Predictions of a model fitted to DFT for real and hypothetical materials (not simulated directly):

According to ML-r2SCAN+U, Ba2SiMoO6 [I4/mmm] (remark: without LO-TO splitting) has a highest optical phonon frequency at Γ of 817 1/cm.
At the ML-r2SCAN+U level, FrMnF3 [R-3m, no. 166] (remark: without LO-TO splitting) shows a highest optical phonon frequency at Γ of 415 1/cm.
According to ML-DFT (r2SCAN), LaCe3B8Ru4 [P1, no. 1] (remark: without LO-TO splitting) has a highest optical phonon frequency at Γ of 958 1/cm.
At the ML-DFT (r2SCAN) level, Ge2As2S7 [Pba2, no. 32] (remark: without LO-TO splitting) shows a highest optical phonon frequency at Γ of 466 1/cm.
According to ML-DFT (r2SCAN), Ca4Nb2O9 [P63/m, no. 176] (remark: without LO-TO splitting) has a highest optical phonon frequency at Γ of 823 1/cm.
At the ML-PBEsol+U level, BaEu2PtO5 [P-4b2, no. 117] (remark: without LO-TO splitting) shows a highest optical phonon frequency at Γ of 678 1/cm.
According to ML-DFT (r2SCAN), ZnNiMo3O [P2/c] (remark: without LO-TO splitting) has a highest optical phonon frequency at Γ of 476 1/cm.
According to ML-r2SCAN+U+rVV10, RbKMnCl4 [P21/m, no. 11] (remark: without LO-TO splitting) has a highest optical phonon frequency at Γ of 306 1/cm.
According to ML-DFT (r2SCAN), Ba3Al14H22 [P31c, no. 159] (remark: without LO-TO splitting) has a highest optical phonon frequency at Γ of 1798 1/cm.
According to ML-r2SCAN+U, Sr2NiMoO6 [P21/c] (remark: without LO-TO splitting) has a highest optical phonon frequency at Γ of 815 1/cm.
At the ML-r2SCAN+rVV10 level, YPtSb [F-43m] (remark: without LO-TO splitting) shows a highest optical phonon frequency at Γ of 178 1/cm.
According to ML-DFT (r2SCAN), Ba4MgZnGe4O14 [P1, no. 1] (remark: without LO-TO splitting) has a highest optical phonon frequency at Γ of 817 1/cm.